Q: What does ML-r2SCAN+rVV10 give for the (2-1-13) surface of NaY(SeO3)2 (R3)?
A: The ionization potential (IP) is 6.0 eV.

Q: What does ML-r2SCAN meta-GGA give for the (20-1) surface of KGaGeS4 (P21)?
A: The ionization potential (IP) is 5.6 eV.

Q: What does ML-r2SCAN meta-GGA give for a (111)-oriented surface of Ga2Zr2O7 (C2/m)?
A: The ionization potential (IP) is 7.0 eV.

Task: estimate the ML-r2SCAN+rVV10 result for a (100)-oriented surface of Sr6NdCuO14 (P4_2mc) (remark: 4f levels left out).
Answer: ionization potential (IP) 4.4 eV

Task: estimate the ML-r2SCAN meta-GGA result for the (211) surface of AgZn2ScTe4 (I-42m).
Answer: ionization potential (IP) 5.6 eV

Task: estimate the ML-r2SCAN+rVV10 result for a (11-1)-oriented surface of TiO2 (titanium dioxide) (P2_1/c).
Answer: ionization potential (IP) 7.5 eV

Q: What does ML-r2SCAN+rVV10 give for a (110)-oriented surface of Y3AlSe6 (Cmc2_1)?
A: The ionization potential (IP) is 5.5 eV.

Q: What does ML-r2SCAN+rVV10 give for the (001) surface of CdHAsSiO6 (P21)?
A: The ionization potential (IP) is 7.4 eV.

Task: estimate the ML-r2SCAN meta-GGA result for a (01-2)-oriented surface of NiGaO3 (P-1).
Answer: ionization potential (IP) 6.5 eV

Q: What does ML-r2SCAN meta-GGA give for a (001)-oriented surface of Y2MgO4 (P2_1/m)?
A: The ionization potential (IP) is 6.1 eV.

Q: What does ML-r2SCAN+rVV10 give for a (0001)-oriented surface of TlErSe2 (R-3m) (remark: 4f levels left out)?
A: The ionization potential (IP) is 4.1 eV.

Q: What does ML-r2SCAN meta-GGA give for a (001)-oriented surface of K2Er2La2TeO10 (P2_1/c) (remark: 4f levels left out)?
A: The ionization potential (IP) is 4.1 eV.